ML-r2SCAN+rVV10 predicts that I4/m Ti5Te4(100) on Pm-3m CuAu3(100) has a shortest film–substrate distance of 2.58 angstrom.

ML-r2SCAN+rVV10 predicts that orthorhombic InOF(100) with a cubic CdF2(110) overlayer has a shortest film–substrate distance of 2.11 angstrom.

ML-r2SCAN+rVV10 predicts that cubic SrS(100) with a cubic NaCl(100) overlayer has a shortest film–substrate distance of 2.90 angstrom.

ML-r2SCAN+rVV10 predicts that Cmcm Ta3N5(110) on F-43m GaAs(111)B has a shortest film–substrate distance of 1.87 angstrom.

ML-r2SCAN+rVV10 gives I41/amd LuPO4(110) on Cmc21 Si2N2O(100) a shortest film–substrate distance of 1.71 angstrom.

ML-r2SCAN+rVV10 predicts that trigonal SrMg2N2(10-11) with a Co2Si-type Ni2Ge(101) overlayer has a shortest film–substrate distance of 1.84 angstrom.

ML-r2SCAN+rVV10 gives face-centered cubic Au(111) with a fcc Cu(100) overlayer a shortest film–substrate distance of 2.56 angstrom.

ML-r2SCAN+rVV10 predicts that cubic Ni3Ge(110) with a GdFeO3-type SrRuO3(100) overlayer has a shortest film–substrate distance of 1.85 angstrom.

ML-r2SCAN+rVV10 predicts that P63/mmc Cd(10-11) on F-43m NbFeSb(110) has a shortest film–substrate distance of 2.70 angstrom.

ML-r2SCAN+rVV10 gives P63/mmc Re(10-10) on I4/mmm BaO2(001), fit 2 a shortest film–substrate distance of 1.88 angstrom.

ML-r2SCAN+rVV10 gives Pm-3m NdB6(111) on Pnma MoO3(100) a shortest film–substrate distance of 1.49 angstrom.

ML-r2SCAN+rVV10 predicts that tetragonal NdOBr(001) with a cubic NaBr(110) overlayer has a shortest film–substrate distance of 3.15 angstrom.

ML-r2SCAN+rVV10 gives rhombohedral MoB2(10-14) with a tetragonal MoO2(100) overlayer a shortest film–substrate distance of 1.43 angstrom.

ML-r2SCAN+rVV10 gives cuprite Cu2O(110) with a trigonal HfS2(0001) overlayer a shortest film–substrate distance of 2.16 angstrom.

ML-r2SCAN+rVV10 predicts that tetragonal BaSrTi2O6(100) [perovskite (110)] with a tetragonal W2B(211) overlayer has a shortest film–substrate distance of 1.90 angstrom.

ML-r2SCAN+rVV10 gives fcc Cu(100) with a trigonal HfTe2(0001) overlayer a shortest film–substrate distance of 2.58 angstrom.

ML-r2SCAN+rVV10 gives hexagonal BeO(11-20) with an orthorhombic AgCuS(110) overlayer a shortest film–substrate distance of 2.17 angstrom.

ML-r2SCAN+rVV10 predicts that tetragonal NiF2(110) with a tetragonal Hf5Te4(100) overlayer, lattice match 2 has a shortest film–substrate distance of 2.10 angstrom.

ML-r2SCAN+rVV10 gives monoclinic HfO2(10-1) with a cubic BaO(100) overlayer a shortest film–substrate distance of 2.01 angstrom.

ML-r2SCAN+rVV10 predicts that R-3c TeO3(10-11) on Fd-3m Si(111), fit 3 has a shortest film–substrate distance of 1.56 angstrom.

ML-r2SCAN+rVV10 gives cubic ZnTe(100) with a monoclinic Sr2Ru3O10(10-1) overlayer, lattice match 2 a shortest film–substrate distance of 1.84 angstrom.

ML-r2SCAN+rVV10 predicts that cuprite Cu2O(110) with a tetragonal PdSe(001) overlayer has a shortest film–substrate distance of 2.19 angstrom.

ML-r2SCAN+rVV10 gives rhombohedral TiNb3O6(11-20) with a tetragonal HfSiS(001) overlayer a shortest film–substrate distance of 2.24 angstrom.

ML-r2SCAN+rVV10 gives tetragonal AlInAs2(001) [zincblende (100)] with a rhombohedral Tl2O(0001) overlayer a shortest film–substrate distance of 3.18 angstrom.